Predictions of a model fitted to DFT for possibly hypothetical materials:

Crystal	Space group	System	Theory	Remark	Result
YIn3Ga3Au3	Pm-3m	-	ML-r2SCAN	-	phonon-limited resistivity at 300 K 20.4 μΩ cm
Hg3AsF6 (21-30)	P-31m	-	ML-r²SCAN+rVV10	-	work function 5.29 eV
I-4 Zr3Te(100) on R-3m RbYS2(10-14)	-	-	ML-r²SCAN+rVV10 with HSE06 band edges	this method failed a lab check	electron barrier 0.37 eV
MgScFeSbO6	Pm	-	ML-r²SCAN+U	without LO-TO splitting	highest zone-center phonon frequency 701 cm-1
Tl3NbS4	I-43m	-	ML-r²SCAN and r²SCAN+rVV10	-	electronic permittivity 6.60
Sm3Mg3NbGa2	P-62m	-	ML-r2SCAN	-	bulk modulus 60 GPa
LiC(112) (Immm)/Bi2SiO5(100) (Cmc2_1)	-	-	ML-r²SCAN+rVV10 with HSE06 band edges	-	valence offset (film less substrate) 0.05 eV
omega-phase Ti	-	dilute Si impurity	ML-r2SCAN	-	heat of solution from its element -1.32 eV
CsZnAuS2	Cmme	-	ML-HSE06	-	estimated band gap 2.84 eV
In4CO4	Cmc2_1	C antisite on the In site (C(In)), Δμ at the growth limit of lowest defect ΔH_f	ML-r²SCAN with HSE06 band edges	further charges may be stable	formation energy with Fermi level in mid gap 2.67 eV
SrTiGe2Se7	C2	-	ML-r2SCAN	-	estimated band gap 0.96 eV
Zr3KSb2P2	P3m1	-	ML-r2SCAN	-	plasma frequency 2.81 eV
largely disordered AuHf on an amorphous ZrO2 substrate	-	-	ML-r2SCAN	a learned potential made the glass	unrelaxed work of separation 4.09 J/m²
W host with Ga solute at T = 600 K	-	-	ML-r2SCAN	-	free energy of segregation to grain boundaries -1.00 eV
MgWO4	P3121	(01-12) surface	ML-r2SCAN	-	surface energy 0.44 J/m2
Mg22TiAl2Pd20	P-3m1	(02-21) surface	an ML model of the study of adsorption in HSE06+D4 (starting from r²SCAN's structures)	-	adsorption energy of H by HSE06+D4 -0.70 eV